## indium(II) selenide (InSe) in P63/mmc, S incorporated on the Se sublattice, growth conditions giving the lowest defect formation energy
ML-r2SCAN+rVV10 with HSE06 band edges results
remark: further charges may be stable
defect formation energy with E_F halfway between the VBM and CBM: 0.06 eV

## MnZnSe2 in P-4m2, Zn vacancy, in the growth that favours it most
ML-r2SCAN+rVV10 with HSE06 band edges results
remark: further charges may be stable
defect formation energy with E_F halfway between the VBM and CBM: 0.98 eV

## NiO4Y2 in I4/mmm
ML-r2SCAN+U results
estimated energy gap: 1.53 eV

## OsRu on amorphous ZrO2 with 4.5 O/nm² between them
ML-r²SCAN results
remark: a learned potential made the glass
rigid work of separation: 2.29 J/m²

## Nb5S9U4 in C2/m, (10-2) slab
ML-r²SCAN results
electron work function: 3.45 eV

## AsO6ScSn in P42nm
ML-HSE06 results
clamped-ion dielectric permittivity ε(∞): 3.98

## scandium (Sc) in P6/mmm, dilute solid solution of magnesium
ML-r²SCAN results
dissolution energy from the elemental solute: 0.01 eV

## N4PdPt3Sr2 in P-4m2
ML-r²SCAN results
estimated energy gap: 0.00 eV

## Ca3In2 in I4/mmm
ML-r2SCAN+rVV10 results
shear modulus μ: 20.3 GPa

## CdS2Zn in P-4m2, antisite S on the Zn sublattice
ML-HSE06 results
remark: further charges may be stable
(+/0) defect level above the top of the valence band: 0.68 eV

## amorphous Ta66Ti34 oxide
ML-r²SCAN results
remark: a learned potential made the glass
ε(0): 22.0

## junction between GaSb and In0.625Al0.375As0.75P0.25, strained to InP (001)
ML-HSE06 + spin-orbit coupling results
remark: this method failed a lab check
conduction band offset of In0.625Al0.375As0.75P0.25 with respect to GaSb: -0.43 eV

## amorphous SiO2/HfO2 with a mixed-oxide dipole layer (75% Sc, 25% W)
ML-r²SCAN results
remark: a learned potential made the glass; this method failed a lab check; the HfO2 is largely crystalline
ΔV_th: -0.123 V

## rubidium indium molybdate (RbInMo2O8) in Pnma
ML-r2SCANh results
static k value: 7.1

## monolayer ZrSe2 on PtTe
ML-r2SCAN+rVV10 results
unrelaxed W_sep: 0.30 J/m²

## Ca2ScAlO5 in Ima2, (411) surface, from the bulk band edges
ML-r²SCAN results
E_vac − E_VBM: 5.18 eV

## NH4In8(PH4)F10 in P-4
ML-DD-RSH-CAM with spin-orbit coupling results
estimated energy gap: 2.49 eV

## Cd3ZnTe4 in P-43m
ML-DD-r2SCANH with spin-orbit coupling results
estimated energy gap: 1.72 eV

## Cu4PdPtSi6 in P-62m
ML-GGA-PBEsol results
K_0: 150 GPa

## Ce2N6NpSr3 in C2/m
ML-r²SCAN results
K_0: 117 GPa

## ScF3(110)/AlAs(111)A interface
ML-r2SCAN+rVV10 results
remark: this method failed a lab check
W_sep: 1.29 J/m²

## Pt(110)/InI(001) interface
ML-r2SCAN+rVV10 results
remark: this method failed a lab check
W_sep: 2.07 J/m²

## Ca2CuNi4O15Sr4 in C2
ML-r²SCAN results
K_0: 116 GPa

## Hf5O13Sc2 in R3, (2-1-13) slab
ML-r²SCAN results
surface energy σ: 1.22 J/m²

## Pb(111)/BiOCl monolayer
ML-r2SCAN+rVV10 with HSE06 band edges results
remark: this method failed a lab check
n-type barrier height: -0.34 eV

## junction between InxAl1−xP (x = 0.1875) and InxGa1−xSb (x = 0.9375), strained to AlP (001)
ML-HSE06 + spin-orbit coupling results
remark: this method failed a lab check
valence band offset of In0.1875Al0.8125P with respect to In0.9375Ga0.0625Sb: -2.32 eV

## Cu2Sn4V3 in Cmcm, neutral vacant Cu site, Cu-rich
ML-r²SCAN results
defect formation energy: 0.64 eV

## silver zinc phosphate (AgZnPO4) in P21/c, N incorporated on the O sublattice, growth conditions giving the lowest defect formation energy
ML-r2SCAN with HSE06 band edges results
remark: further charges may be stable
defect formation energy with E_F halfway between the VBM and CBM: 4.11 eV

## AuO8P5 in I-4
ML-r2SCAN+rVV10 results
estimated energy gap: 2.96 eV

## MnNi2Si in Pnma, neutral vacant Mn site, Mn-rich
ML-r²SCAN results
defect formation energy: 1.64 eV

## CuSb electrode on a-HfO2
ML-r²SCAN results
remark: a learned potential made the glass
rigid work of separation: 0.26 J/m²

## interface between Na(110) and Mo-terminated tungsten carbide-type MoC(0001)
ML-r2SCAN+rVV10 results
remark: this method failed a lab check
W_sep: 1.30 J/m²